Approximate values: calculated results with some random noise added.

Result for the junction between Si and Si0.46875Ge0.53125, strained to Si0.46875Ge0.53125 (001), approximate HSE06 + spin-orbit coupling level, CBO (second layer relative to the first layer): about 0.4 eV.
The approximate r2SCAN meta-GGA dopant energy on the Si sublattice deep inside Si0.5Ge0.5, relative to the primary interface site for Tl in place of Ge or Si at the interface of Si0.5Ge0.5 on Ge(001) (1.55×10¹⁴ per cm²) (remark: the alloy is an ordered stand-in) is about 0.2 eV.
Within approximate HSE06 hybrid DFT, the 3D migration barrier for migration of the As_Te–V_Te pair in CdTe (+1 charge state) comes to about 1.82 eV.
With exchange and correlation described by approximate PBE0, the E_bind for N_O (q = 0) + S_O (q = +1) ⇌ (N_O-S_O) (q = +1) (> 0 is attractive) for N on O's site next to S on O's site in α-quartz SiO2 (P3221) is 2.1 eV.
Checked the approximate r2SCAN meta-GGA impurity-vacancy binding energy (positive for attraction) for migration of the Zr_Pt–V_Pt pair in Pt and got about -0.02 eV.
Evaluating the metastable Ec − ε(+2/+3) for Cl on O's site next to Sn on Zn's site in wurtzite ZnO (P63mc) with approximate HSE06 hybrid DFT gives about 0.3 eV.
Next is the MoTe2/PtSeS vdW heterojunction, where approximate r2SCAN+rVV10 with HSE06 band edges puts the CBO (top layer relative to the bottom layer) at 0.36 eV.
Note that the approximate HSE06 hybrid DFT Ec − ε(+4/+6) for a C-on-O substitution (CO) in monoclinic ZrO2 (remark: C_O(+6) may not be converged; the host may rearrange around C_O(+4)) is about 2.4 eV.
For the Si0.5Ge0.5/Si(001) heterojunction with P on an interfacial Ge or Si site (1.69·10¹⁴ at./cm²) (remark: the alloy is an ordered stand-in), the approximate HSE06 hybrid DFT solute energy relative to the main interface site (Si site, third atomic layer on the Si side) is about 0.0 eV.
The entry for H as an interstitial at the interface of Si0.75Ge0.25 on Si(001) (1.69×10¹⁴ per cm²) (remark: the alloy is an ordered stand-in) records the approximate HSE06 hybrid DFT impurity energy at the interface relative to the Si interior as about 0.0 eV.
Within approximate r2SCAN meta-GGA, the metastable ε(+2/+3) − Ev for the N–Hf complex (NO–HfZr) in monoclinic ZrO2 (P2_1/c) comes to about 0.6 eV.
In the case of Ga for Si in plane 3 (site 1, with 2 Ge and 2 Si as neighbours) at a contact of amorphous Ni0.50(Si,Ge)0.50 on Si0.5Ge0.5, sample 1, the electron Schottky barrier shift ΔφBn from approximate r2SCAN (VASP, relaxed) is about 0.5 eV.
For a Σ = 9 (114) CSL boundary in tungsten (second configuration) doped with Cl interstitially at site 2 and substitutionally at the spacious host site, the grain boundary segregation energy per defect expected from approximate HSE06 (Ansatz, on a learned potential's structure, mesh ang: 24) is -3.5 eV.
Estimated migration energy (Em) parallel to [0 0 1] for diffusion of interstitial Ti in rutile GeO2 (+2 charge state) (remark: At the highest saddle the closed shell isn't the lowest electronic state) (approximate r2SCAN meta-GGA): about 2.51 eV.
Approximate r2SCAN+rVV10 with HSE06 band edges puts the CBO (top layer relative to the bottom layer) for the WSeTe/MgAl2Se4 vdW heterojunction at 0.34 eV.
The approximate r2SCAN (VASP, relaxed) value of the electron Schottky barrier shift ΔφBn for C at void site 2 (no neighbors) in the film of an a-Ti0.33Si0.67/Si contact (sample 3) is about 0.00 eV.
